Surrogate-model predictions

MoS2 (No. 194), vanadium diffusing interstitially, bulk 2H, neutral by ML-estimated HSE06 hybrid DFT -> migration barrier 1.33 eV